Predictions of a model fitted to DFT for known or invented materials (not simulated directly)

At the ML-r2SCAN level, triclinic AgF5Y (P-1, triclinic) (remark: without LO-TO splitting) shows a highest phonon wavenumber at q = 0 (without LO–TO splitting) of 528 cm⁻¹.
According to ML-r2SCAN+rVV10, K2CeS3 (C2/m) (remark: without LO-TO splitting) has a highest phonon wavenumber at q = 0 (without LO–TO splitting) of 283 cm⁻¹.
According to ML-r2SCAN, monoclinic Cs2Mg2O12PtSn3Tl2 (C2/c, monoclinic) (remark: without LO-TO splitting) has a highest phonon wavenumber at q = 0 (without LO–TO splitting) of 694 cm⁻¹.
At the ML-r2SCAN level, triclinic Ca4Cu3O9Pb (P-1, triclinic) (remark: without LO-TO splitting) shows a highest phonon wavenumber at q = 0 (without LO–TO splitting) of 605 cm⁻¹.
According to ML-r2SCAN, tetragonal Mn2Pt5 (P4/mbm, tetragonal) (remark: without LO-TO splitting) has a highest phonon wavenumber at q = 0 (without LO–TO splitting) of 224 cm⁻¹.
At the ML-r2SCAN level, cubic CoInNbRu (F-43m, cubic) (remark: without LO-TO splitting) shows a highest phonon wavenumber at q = 0 (without LO–TO splitting) of 224 cm⁻¹.
According to ML-r2SCANh, orthorhombic Cu2HgLi4O12Th (Immm, orthorhombic) (remark: without LO-TO splitting) has a highest phonon wavenumber at q = 0 (without LO–TO splitting) of 881 cm⁻¹.
According to ML-r2SCAN, monoclinic AuLa2NaO6 (P21/c, monoclinic) (remark: without LO-TO splitting) has a highest phonon wavenumber at q = 0 (without LO–TO splitting) of 635 cm⁻¹.
According to ML-r2SCAN, tetragonal ordered ScSb0.2As0.8 (I4/m, tetragonal) (remark: without LO-TO splitting) has a highest phonon wavenumber at q = 0 (without LO–TO splitting) of 266 cm⁻¹.
At the ML-r2SCAN level, orthorhombic Si2Y3Zn3 (Cmcm, orthorhombic) (remark: without LO-TO splitting) shows a highest phonon wavenumber at q = 0 (without LO–TO splitting) of 328 cm⁻¹.
According to ML-r2SCAN, trigonal HfNbO6Y (P-31c, trigonal) (remark: without LO-TO splitting) has a highest phonon wavenumber at q = 0 (without LO–TO splitting) of 750 cm⁻¹.
According to ML-r2SCAN, Tm8In4Te3Se (Cmcm) (remark: without LO-TO splitting) has a highest phonon wavenumber at q = 0 (without LO–TO splitting) of 203 cm⁻¹.
At the ML-r2SCAN level, tetragonal GaNbO4 (gallium orthoniobate) (I-4c2, tetragonal) (remark: without LO-TO splitting) shows a highest phonon wavenumber at q = 0 (without LO–TO splitting) of 863 cm⁻¹.
According to ML-r2SCAN+rVV10, rhombohedral GeOS (R3m, rhombohedral) (remark: without LO-TO splitting) has a highest phonon wavenumber at q = 0 (without LO–TO splitting) of 768 cm⁻¹.
According to ML-r2SCAN, monoclinic In6O20SrV4 (C2/c, monoclinic) (remark: without LO-TO splitting) has a highest phonon wavenumber at q = 0 (without LO–TO splitting) of 934 cm⁻¹.
According to ML-r2SCAN+rVV10, rhombohedral NaYS2 (sodium yttrium sulfide) (R-3m, rhombohedral) (remark: without LO-TO splitting) has a highest phonon wavenumber at q = 0 (without LO–TO splitting) of 290 cm⁻¹.
According to ML-r2SCAN, hexagonal O12SeTe3 (P63, hexagonal) (remark: without LO-TO splitting) has a highest phonon wavenumber at q = 0 (without LO–TO splitting) of 903 cm⁻¹.
According to ML-r2SCAN, triclinic As2CuO7Zn (P-1, triclinic) (remark: without LO-TO splitting) has a highest phonon wavenumber at q = 0 (without LO–TO splitting) of 912 cm⁻¹.
According to ML-r2SCAN+rVV10, triclinic BiBr6Fe (P-1, triclinic) (remark: without LO-TO splitting) has a highest phonon wavenumber at q = 0 (without LO–TO splitting) of 258 cm⁻¹.
At the ML-r2SCANh level, monoclinic Ba3O6Rh (C2/m, monoclinic) (remark: without LO-TO splitting) shows a highest phonon wavenumber at q = 0 (without LO–TO splitting) of 687 cm⁻¹.
At the ML-r2SCAN+U level, orthorhombic K2Ti2O5 (potassium dititanate) (Pbam, orthorhombic) (remark: without LO-TO splitting) shows a highest phonon wavenumber at q = 0 (without LO–TO splitting) of 884 cm⁻¹.
At the ML-r2SCAN level, trigonal MnNi5Pd3Si2Th (P-3m1, trigonal) (remark: without LO-TO splitting) shows a highest phonon wavenumber at q = 0 (without LO–TO splitting) of 358 cm⁻¹.
According to ML-r2SCAN, BaSrTeO5 (Pnma) (remark: without LO-TO splitting) has a highest phonon wavenumber at q = 0 (without LO–TO splitting) of 768 cm⁻¹.
At the ML-r2SCAN+U level, BiGaCrO5 (C2/c) (remark: without LO-TO splitting) shows a highest phonon wavenumber at q = 0 (without LO–TO splitting) of 740 cm⁻¹.
At the ML-r2SCAN level, orthorhombic AlCrCu6O9Pd (Amm2, orthorhombic) (remark: without LO-TO splitting) shows a highest phonon wavenumber at q = 0 (without LO–TO splitting) of 730 cm⁻¹.
According to ML-r2SCAN, tetragonal SnVZr (I4/mmm, tetragonal) (remark: without LO-TO splitting) has a highest phonon wavenumber at q = 0 (without LO–TO splitting) of 252 cm⁻¹.
According to ML-r2SCAN+U, orthorhombic MnO4ZnZr (Imma, orthorhombic) (remark: without LO-TO splitting) has a highest phonon wavenumber at q = 0 (without LO–TO splitting) of 650 cm⁻¹.
According to ML-r2SCAN, monoclinic CaCu2HgSSe3 (Cm, monoclinic) (remark: without LO-TO splitting) has a highest phonon wavenumber at q = 0 (without LO–TO splitting) of 315 cm⁻¹.
According to ML-r2SCAN, hexagonal Ge3O9Rb2Ti (P63/m, hexagonal) (remark: without LO-TO splitting) has a highest phonon wavenumber at q = 0 (without LO–TO splitting) of 948 cm⁻¹.
According to ML-r2SCAN, cubic Ge7Ru3 (Im-3m, cubic) (remark: without LO-TO splitting) has a highest phonon wavenumber at q = 0 (without LO–TO splitting) of 274 cm⁻¹.
At the ML-r2SCAN level, VNi5Cu2 (I4/mmm) (remark: without LO-TO splitting) shows a highest phonon wavenumber at q = 0 (without LO–TO splitting) of 313 cm⁻¹.
According to ML-r2SCAN+rVV10, C3H5Br3MnN2 (C2/c) (remark: without LO-TO splitting) has a highest phonon wavenumber at q = 0 (without LO–TO splitting) of 3377 cm⁻¹.